# ML estimates for possibly hypothetical materials (not simulated directly)

Within ML-r²SCAN, the (100) surface of SrIrVO6 in C2 (from the bulk band edges) is found to have an ionization potential (IP) of 5.03 eV.